Estimated by a model fitted to DFT

{"formula": "ZrN(100) [Fm-3m]/CuSe2(101) [Pnnm] interface", "xc": "estimated r2SCAN+rVV10", "ideal work of separation (W_sep) [J m⁻²]": 2.2}